# Values estimated by a neural network for materials that may not exist

Crystal; Theory; Remark; Work of interfacial separation [J/m2]
MgS(100)/CuAlTe2(110); ML-r²SCAN+rVV10; this method failed a lab check; 0.35
Au(100)/AgGaS2(110); ML-r²SCAN+rVV10; this method failed a lab check; 1.13
PtSi(011)/tetragonal BaTiO3(110); ML-r²SCAN+rVV10; this method failed a lab check; 1.56
Pd(111)/Sr2B2O5(001); ML-r²SCAN+rVV10; this method failed a lab check; 0.97
CdBr2(0001) [4H polytype]/trigonal Si3N4(10-10); ML-r²SCAN+rVV10; this method failed a lab check; 0.39
InSe(0001) [P6_3/mmc]/CuBr(110); ML-r²SCAN+rVV10; this method failed a lab check; 0.20
I41/amd Mg2NF(101) on P4mm PbTiO3(100); ML-r²SCAN+rVV10; this method failed a lab check; 2.08
CaB2O4(001)/La2TiO5(001); ML-r²SCAN+rVV10; this method failed a lab check; 1.10